Estimated by a model fitted to DFT

We ran ML-r²SCAN+rVV10 on GaSe (0001) (P-6m2) with an orthorhombic MoP2 (010) overlayer (remark: this method failed a lab check: work of separation) and found that its interfacial work of separation is 0.27 J/m2.

We ran ML-r²SCAN+rVV10 on hexagonal Ho (10-10) with a hexagonal LaCu2 (10-11) overlayer and found that its interfacial work of separation is 2.36 J/m2.

When corundum-structured In2O3 (11−20) covered by Cu (001) is calculated with ML-r²SCAN+rVV10 (remark: this method failed a lab check: a work of adhesion's change between two substrates), the interfacial work of separation is 1.68 J/m2.

We ran ML-r²SCAN+rVV10 on cubic Ge (110) with a cubic NdPt2 (110) overlayer (remark: this method failed a lab check: work of separation) and found that its interfacial work of separation is 2.69 J/m2.

When orthorhombic TaB (111) with a hexagonal WN (10-10) overlayer is calculated with ML-r²SCAN+rVV10, the interfacial work of separation is 3 J/m2.

We ran ML-r²SCAN+rVV10 on CoSi (001) covered by Cu (001) (remark: this method has passed no lab check, and failed one on pairs that react) and found that its interfacial work of separation is 3.18 J/m2.

We ran ML-r²SCAN+rVV10 on orthorhombic BaMgF4 (010) with an orthorhombic GeS (001) overlayer and found that its interfacial work of separation is 0.21 J/m2.

We ran ML-r²SCAN+rVV10 on Sr-ended SrZrO3 (101) covered by Al (001) (remark: this method failed a lab check: a work of adhesion's change between two substrates) and found that its interfacial work of separation is 1.07 J/m2.

We ran ML-r²SCAN+rVV10 on tetragonal MnPd (110) with a hexagonal Co (0001) overlayer and found that its interfacial work of separation is 3.78 J/m2.

We ran ML-r²SCAN+rVV10 on rhombohedral SbI3 (0001) with a trigonal TiTe2 (0001) overlayer (remark: this method failed a lab check: work of separation) and found that its interfacial work of separation is 0.21 J/m2.

When hexagonal YbSi2 (11-20) with an orthorhombic IrGe (001) overlayer is calculated with ML-r²SCAN+rVV10, the interfacial work of separation is 2.31 J/m2.

When monoclinic ZnV2O6 (001) with a tetragonal Ti5Se4 (100) overlayer is calculated with ML-r²SCAN+rVV10 (remark: this method failed a lab check: work of separation), the interfacial work of separation is 0.94 J/m2.

We ran ML-r²SCAN+rVV10 on tetragonal In (101) with a cubic Al (110) overlayer and found that its interfacial work of separation is 1.26 J/m2.

When cubic LaBi (100) with a cubic Al (110) overlayer is calculated with ML-r²SCAN+rVV10, the interfacial work of separation is 1.04 J/m2.

We ran ML-r²SCAN+rVV10 on Fm-3m Ac(100) on Fm-3m YP(100) and found that its interfacial work of separation is 1.47 J/m2.

We ran ML-r²SCAN+rVV10 on cubic CaO (100) with a tetragonal Zr3GeO8 (001) overlayer and found that its interfacial work of separation is 1.09 J/m2.